{"formula": "Ca5In8Te4Pd2Rh", "sg": "P4/nmm, #129", "xc": "ML-PBEsol", "G-modulus [GPa]": 26.4}
{"formula": "NbSe2 contact to MoSSe monolayer (S side down)", "xc": "ML-r²SCAN+rVV10 with HSE06 band edges", "remark": "this method failed a lab check", "electron Schottky barrier [eV]": 1.18}
{"formula": "scandium rhodium nitride ScRh4N4", "sg": "P4_2/nmc, #137", "xc": "ML-r2SCAN", "electron-phonon resistivity at 300 K [μΩ-cm]": 57}
{"formula": "Ti", "sg": "P6/mmm", "case": "dilute Bi solute", "xc": "ML-r2SCAN", "ΔH_sol (elemental solute reference) [eV]": -0.35}
{"formula": "Pbam PbZrO3(001) on Fd-3m Si(100), fit 3", "xc": "ML-r²SCAN+rVV10 with HSE06 band edges", "valence band lineup (PbZrO3 measured from Si) [eV]": -2.51}
{"formula": "germanium-arsenic-tellurium glass (45 at.% Ge, 4 at.% As and 51 at.% Te)", "xc": "an ML model of a learned potential", "ρ [g/cm3]": 5.41}
{"formula": "Cd(IO3)2", "sg": "P2_1, #4", "xc": "ML-r²SCANh", "remark": "without LO-TO splitting", "maximum zone-center phonon frequency (no LO-TO splitting) [cm-1]": 830}
{"formula": "Pbcn Mo2C(010) on P21/c As2Se3(010)", "xc": "ML-r²SCAN+rVV10", "remark": "this method failed a lab check", "ideal work of separation [J m-2]": 2.41}